compound & functional & remark & result \\
\hline
β-Al$_{0.25}$In$_{0.25}$Ga$_{1.5}$O$_3$/β-(Al$_x$Ga$_{1-x}$)$_2$O$_3$ (x = 0.375) heterostructure grown on β-AlGaO$_3$(010) & an ML model of a dielectric-dependent hybrid + spin-orbit coupling & this method failed a lab check & barrier height for electrons going from the first layer to the second layer 0.89 eV \\
amorphous Ir39Al34Sr27 oxynitride with 39% N & ML-r²SCAN+rVV10 & a learned potential made the glass & elastic modulus 87 GPa \\
amorphous Si48Sr33Sc19 oxynitride with 13% N & an ML model of a learned potential & - & ρ 3.48 g cm⁻³ \\
amorphous Si92U8 oxide & ML-r²SCAN & a learned potential made the glass & ΔE$_{form}$ -2.89 eV atom⁻¹ \\